Surrogate-model predictions

| Formula | Symmetry | System | Functional | Remark | Result |
|---|---|---|---|---|---|
| zinc-blende SiGe | F-43m | interstitial O next to interstitial vanadium (V, which isn't a vacancy), an ordered alloy | ML-estimated HSE06 | shallow levels aren't counted | charge-state transition level (1+/0) referenced to the VBM 0.95 eV |
| α-SnO | - | (As_O–P_Sn) defect complex | estimated HSE06 | - | pair binding energy (> 0 is attractive) for neutral pair from neutral constituents 1.53 eV |
| c-BN | - | (Ge_B–H_i) defect complex | estimated HSE06 | - | pair binding energy (> 0 is attractive) for Ge_B• + H_i• → (Ge_B–H_i)•• -0.51 eV |
| HfO2 | Pca21 | Ca on Hf's site next to Si on Hf's site | ML-HSE06 | - | pair binding energy (> 0 is attractive) for Fermi energy at the conduction band edge -0.23 eV |
| GaN | - | (Zn_Ga–Fe_i) defect complex | surrogate HSE06 | - | pair binding energy (> 0 is attractive) for Zn_Ga× + Fe_i•• → (Zn_Ga–Fe_i)•• 1.64 eV |
| α-Al2O3 | - | (Na_Al–Zr_Al) defect complex | estimated HSE06 | shallow levels aren't counted | charge-state transition level (1−/2−) referenced to the VBM 7.09 eV |
| β-Si3N4 | - | (B_Si–Sn_Si) defect complex | ML-HSE06 | shallow levels aren't counted | charge-state transition level (0/1−) referenced to the VBM 0.9 eV |
| monoclinic ZrO2 | P21/c | F on O's site next to interstitial N | surrogate HSE06 | - | pair binding energy (> 0 is attractive) for F_O• + N_i••• → (F_O–N_i)•••• -0.25 eV |
| CuAu-type In0.5Ga0.5As | - | (Si_Ga–Sr_In) defect complex, an ordered alloy | ML-HSE06 | - | pair binding energy (> 0 is attractive) for Fermi energy at the conduction band edge 0.33 eV |
| 4H-SiC | P6_3mc | (F_i–N_i) defect complex | estimated HSE06 | - | pair binding energy (> 0 is attractive) for neutral pair from neutral constituents 2.77 eV |
| HfZrO4 | Pc | Be on Hf's site next to C on O's site, an ordered alloy | ML-HSE06 | shallow levels aren't counted | charge-state transition level (0/4−) referenced to the VBM 3.85 eV |
| ZnSe | - | arsenic hopping between interstitial positions, q = 0 | ML-predicted HSE06 | - | migration barrier 0.58 eV |
| SiO2 | P3221 | As migration by the vacancy mechanism, α-quartz, on O's site, paired with a vacancy of O, charge +3 | ML-HSE06 | - | migration barrier 3.55 eV |
| Si | - | copper hopping between interstitial positions, q = +2 | surrogate HSE06 | - | migration barrier 0.35 eV |
| wurtzite ZnO | P63mc | B on Zn's site next to Mn on Zn's site | ML-estimated HSE06 | shallow levels aren't counted | charge-state transition level (2+/1+) under the CBM 1.99 eV |
| cubic Sc2O3 | Ia-3 | Ca on Sc's site next to W on Sc's site | surrogate HSE06 | - | pair binding energy (> 0 is attractive) for Fermi energy at the conduction band edge -0.41 eV |
| bixbyite In2O3 | - | (Cu_In–Cl_i) defect complex | estimated HSE06 | shallow levels aren't counted | charge-state transition level (1+/0) referenced to the VBM 0.87 eV |
| zinc-blende AlAs | F-43m | Na on Al's site next to P on As's site | ML-estimated HSE06 | - | pair binding energy (> 0 is attractive) for Na_Al× + P_As× → (Na_Al–P_As)× 0.46 eV |
| 2H-MoS2 | P63/mmc | Al on Mo's site next to In on Mo's site | ML-estimated HSE06 | shallow levels aren't counted | charge-state transition level (3−/4−) referenced to the VBM 1.25 eV |
| hafnon (HfSiO4) | - | (Y_Hf–Zn_Si) defect complex | estimated HSE06 | - | pair binding energy (> 0 is attractive) for neutral pair from neutral constituents 0.79 eV |
| CdTe | - | zirconium hopping between interstitial positions, q = +4 | ML-estimated HSE06 | - | migration barrier 1.46 eV |
| ZnTe | - | (Se_Te–Be_i) defect complex | estimated HSE06 | shallow levels aren't counted | charge-state transition level (2+/0) referenced to the VBM 1.29 eV |
| AlN | - | (As_N–I_N) defect complex | estimated HSE06 | - | pair binding energy (> 0 is attractive) for As_N× + I_N•• → (As_N–I_N)•• 0.12 eV |
| rutile SnO2 | P42/mnm | Sc on Sn's site next to a vacancy of O | ML-predicted HSE06 | shallow levels aren't counted | charge-state transition level (1+/0) referenced to the VBM 2.83 eV |